Estimated by a model fitted to DFT

estimated HSE06 predicts that Te substituting for O and the F-on-O substitution side by side in monoclinic HfO2 has a binding energy (attraction positive) for F_O(+1) + Te_O(+4) → F_O–Te_O(+5) of -0.42 eV.
ML-predicted HSE06 gives the Cu monovacancy in the first coordination shell of N occupying one O site in Cu2O in Pn-3m a complex binding energy, N_O(0) + v_Cu(-1) → N_O–v_Cu(-1) of 0.35 eV.
surrogate HSE06 gives the 1NN complex of B at a site normally held by Ga with N on the O sublattice in β-Ga2O3 (remark: shallow levels aren't counted) a transition level above valence band (+3/+2) of 1.42 eV.
surrogate DFT-r2SCAN predicts that vanadium migration by the interstitial mechanism in LiTaO3 in R3c (rhombohedral, charge +2) has a migration barrier of 1.9 eV.
ML-estimated r2SCAN predicts that the Ge interstitial carrying total charge -2 in WS2 in P63/mmc (bulk 2H) has a migration barrier of 1.25 eV.
ML-HSE06 gives interstitially diffusing Pd with charge +1 in SiGe (ordered zinc-blende) a rate-limiting migration barrier of 0.31 eV.
surrogate r2SCAN predicts that H on the N site paired with a N vacancy in rock-salt TiN has a migration enthalpy of 2.24 eV.
ML-HSE06 predicts that a complex of magnesium substituting for aluminum and yttrium at an aluminum site in rhombohedral perovskite LaAlO3 has a binding energy (positive if they attract) (Mg_Al(0) + Y_Al(+1) → Mg_Al–Y_Al(+1)) of 0.38 eV.
ML-HSE06 predicts that the Ga_O-P_Sn complex in α-SnO in P4/nmm (remark: shallow levels aren't counted) has a +3/+2 charge-state transition energy above the VBM of 0.04 eV.
ML-estimated HSE06 predicts that a complex of phosphorus replacing a gallium atom and a phosphorus atom occupying a nitrogen site in wurtzite GaN has a binding energy, neutral complex from neutral partners of 1.04 eV.
ML-estimated r2SCAN predicts that P_int(+1) in quartz-type GeO2 has a migration barrier of 1.33 eV.
ML-predicted HSE06 gives a complex of Sr in place of one Al atom and an O interstitial in wurtzite AlN in P63mc an energy lowering upon pairing, Sr_Al(-1) + O_i(0) → Sr_Al–O_i(-1) of 0.74 eV.